Machine-learning estimates, not calculations

formula  theory  remark  result
Pm-3m ScPt(110) on P4/mbm Ta3B2(100)  ML-predicted r2SCAN+rVV10  -  interface separation energy 3.46 J m⁻²
tetragonal MoO$_{2}$ (101) covered by tetragonal TiSb$_{2}$ (112)  ML-predicted r2SCAN+rVV10  -  interface separation energy 2.11 J m⁻²
Re (0001)/TiO$_{2}$ (100) (rutile structure) stack  ML-predicted r2SCAN+rVV10  this method failed a lab check: a work of adhesion's change between two substrates  work of interfacial separation per unit area 1.37 J m⁻²
cubic Na$_{2}$Se (111) covered by hexagonal LaCu$_{2}$ (0001)  ML-predicted r2SCAN+rVV10  this method failed a lab check: work of separation  interface separation energy 0.58 J m⁻²
tetragonal Cu$_{2}$HgSiTe$_{4}$ (001) covered by hexagonal WC (10$\bar{1}$0)  ML-predicted r2SCAN+rVV10  this method failed a lab check: work of separation  interface separation energy 1.14 J m⁻²
L12 CuAu$_{3}$ (100) covered by orthorhombic VB (010)  ML-predicted r2SCAN+rVV10  -  interface separation energy 4.05 J m⁻²
P63/mmc NiSb(10-10) on Cmcm Y3Ge4(001)  ML-predicted r2SCAN+rVV10  -  interface separation energy 1.69 J m⁻²
monoclinic AlWO$_{4}$ (20$\bar{1}$) covered by tetragonal PaAs$_{2}$ (001)  ML-predicted r2SCAN+rVV10  this method failed a lab check: work of separation  interface separation energy 0.93 J m⁻²
Ir (001)/N-terminated Ti$_{3}$AlN (111) (antiperovskite structure) stack  ML-predicted r2SCAN+rVV10  this method has passed no lab check, and failed one on pairs that react  work of interfacial separation per unit area 5.06 J m⁻²
In (101)/WSi-terminated W$_{5}$Si$_{3}$ (110) (W5Si3 structure) stack  ML-predicted r2SCAN+rVV10  this method has passed no lab check, and failed one on pairs that react  work of interfacial separation per unit area 2.55 J m⁻²
γ-Sr$_{2}$GeSe$_{4}$ (010) covered by antiperovskite Ti$_{3}$InN (110)  ML-predicted r2SCAN+rVV10  this method failed a lab check: work of separation  interface separation energy 2.3 J m⁻²
orthorhombic Sr$_{3}$Sn$_{2}$O$_{7}$ (100) covered by pyrite-type PtAs$_{2}$ (110)  ML-predicted r2SCAN+rVV10  -  interface separation energy 0.66 J m⁻²